crystal, space group, functional, solar energy absorption of an opaque layer [%]
Zr4NbSi, I422, ML-r2SCAN, 37.7
intermetallic Pt3Hf4, #176, ML-r2SCAN, 44.1
C3AlCu, #11, ML-r2SCAN, 59.7
Ga2Sc5N3, R-3m, ML-r2SCAN, 49.2
vanadium scandium indium nitride (V3ScIn2N2), #156, ML-r2SCAN, 46.0
intermetallic Ti4NiIr3, #139, ML-r2SCAN, 42.4
intermetallic SrRuIrAl, #119, ML-r2SCAN, 45.5
intermetallic La2MgZn5, #63, ML-r2SCAN, 37.0
intermetallic CrNi2Pd6, #69, ML-r2SCAN, 28.6
intermetallic RuRh2, #164, ML-r2SCAN, 17.1
intermetallic LaPtAuIn, #216, ML-r2SCAN, 32.8
yttrium thallium carbide (Y10Tl4C3), #139, ML-r2SCAN, 52.8
NbSbSe, Immm, ML-r2SCAN, 53.7
intermetallic LaHf2Pd4Ga, #166, ML-r2SCAN, 42.2
intermetallic CaZnAuAl2, #129, ML-r2SCAN, 32.2
rubidium vanadium antimonide (RbV3Sb5), #191, ML-r2SCAN+rVV10, 55.6